README: all listed values are machine-learned estimates of what the stated method would give and should not be cited as calculations or measurements. Some random noise has been added.

Method: surrogate HSE06; property: binding energy; structure: a single Fe adatom paired with one Li atom adsorbed on the sheet at nearest-neighbour distance in monolayer MoTe2 (remark: all defects neutral); value: 1.3 eV.
The surrogate HSE06 data give the defect-pair binding energy (all species neutral, positive for attraction) for W substituting for Cd and the Ru_i defect on neighbouring sites in zinc-blende CdTe as about 2.28 eV.
Estimated complex binding energy (sum of the two neutral formation energies minus that of the neutral pair) for S substituting for O and H on the O sublattice on neighbouring sites in MgO (surrogate HSE06): 0.46 eV.
We report the surrogate HSE06 association energy (energy released on pairing, with all species neutral) for a single As atom replacing S immediately neighbouring one Cl atom adsorbed on the sheet in monolayer WS2 as 1.8 eV.
This section concerns an extra Cu atom between lattice sites with substitutional Ta on the Si site as its nearest neighbour in 4H-SiC, whose complex binding energy (sum of the two neutral formation energies minus that of the neutral pair) in surrogate HSE06 is 0.8 eV.
Turning to a defect pair in wurtzite GaN with an empty N lattice site next to the Ba_Ga substitutional defect (remark: all defects neutral), the surrogate HSE06 pair binding energy amounts to 4.6 eV.
Within the surrogate HSE06 approximation, the binding energy (energy released when two neutral defects form a neutral pair) for the nearest-neighbour pair of a single Cl atom replacing Se and the Zn_i defect in zinc-blende ZnSe takes the value 0.1 eV.
For an interstitial B atom in the first coordination shell of a single Ni interstitial in SiC (F-43m), the neutral-state binding energy expected from surrogate HSE06 is about 1.6 eV.
